1. Al1 F5 Rb2 (P4/mmm), (111) face: ML-r2SCAN+rVV10 specific surface energy 0.38 J m⁻²
2. Rh (Fm-3m), (211) face: ML-DFT (PBEsol) specific surface energy 2.80 J m⁻²
3. C3 Cr2 Dy2 (C2/m), (001) face: ML-r2SCAN meta-GGA specific surface energy 1.58 J m⁻²
4. Ir3 Po8 (R-3), (10-11) face: ML-r2SCAN+rVV10 specific surface energy 0.77 J m⁻²